Learned estimates of DFT results for real and hypothetical materials (not first-principles results):

With ML-r2SCAN, we obtain for TlCuPuSe3 (space group Cmcm) a high-frequency dielectric constant ε$_{∞}$ (r2SCAN) of 10.7.

Calculations on the junction between In$_{0.5}$Al$_{0.3125}$Ga$_{0.1875}$As and ZnSTe (62.5% Te) on AlSb(001) with ML-HSE06+SOC (remark: this method failed a lab check) yield a barrier height for electrons going from the first layer to the second layer of 0.62 eV.

Calculations on a-Fe$_{0.68}$B$_{0.18}$La$_{0.14}$ with ML-r2SCAN (remark: a learned potential made the glass) yield a formation energy relative to the pure elements of 0.08 eV/atom.

Calculations on Y$_{2}$MoO$_{5}$ (space group P4/m, tetragonal) with ML-r2SCAN yield a K$_{0}$ of 160 GPa.

Calculations on Fe (110) in contact with SnO$_{2}$ (110) with ML-r2SCAN+rVV10 with HSE06 band edges yield a Schottky barrier Φ$_{n}$ of -0.28 eV.

Calculations on Yb3Ni7B2 (space group P63/mmc) with ML-r2SCAN yield a shear modulus of 72 GPa.

Calculations on Nb5W (space group P4/mmm) with ML-r2SCAN yield a Drude plasma frequency of 7.71 eV.

Calculations on a neutral missing S atom (v(S)) in RhCu₂SeS₂ (space group C2/m, no. 12) (S-rich) with ML-r2SCAN+rVV10 yield an energy of formation of 2.18 eV.